# Machine-learning estimates (not calculations)

hexagonal MgCo3B2 (space group P6_422, no. 181) was studied in ML-r2SCAN, where its K/μ equals 2.1.
orthorhombic Ba3Au (space group Pnma, no. 62) was studied in ML-r2SCAN, where its unscreened intraband plasma energy equals 1.5 eV.
Within ML-r2SCAN+SOC, tetragonal PbSm2ZrO7 (space group P4_122, no. 91) is found to have a conduction-band spin splitting Δc of 0 meV.
Within ML-r2SCAN, Ni2Cu2AuZn2 (space group C2/m) is found to have a reflectance at 550 nm of 60 %.
tetragonal Cu2CrPS4 (space group I-4, no. 82) was studied in ML-r2SCAN shifted to the HSE06 gap, where its photovoltaic efficiency limit of a 0.5 μm film from direct optical transitions equals 25 %.
tetragonal NaGa4P2Se3 (space group P-4m2, no. 115) was studied in ML-r2SCAN+rVV10, where its elastic tensor component C12 equals 26 GPa.
trigonal Ca2In5Bi5Pt5Au3 (space group P3m1, no. 156) was studied in ML-r2SCAN, where its min. plasma freq. equals 2.5 eV.
Within ML-r2SCAN, monoclinic La5Ti4RhAu10 (space group P2_1/c, no. 14) is found to have a plasma frequency along the direction where it is highest of 2.5 eV.
orthorhombic LiGe (space group Pnma, no. 62) was studied in ML-PBEsol, where its E-modulus equals 66 GPa.
orthorhombic EuIr2Co2 (space group Fddd, no. 70) was studied in ML-r2SCAN, where its spin polarization of the current equals 9 %.
Within ML-r2SCAN, triclinic C24H31KN4O16 (space group P-1, no. 2) is found to have a band gap Eg neglecting spin-orbit coupling (r2SCAN) of 2.2 eV.
Within ML-r2SCAN, trigonal Ca4HfZn3Fe2Rh3 (space group P-3m1, no. 164) is found to have an interband contribution to ε2 at 1.5 eV of 22.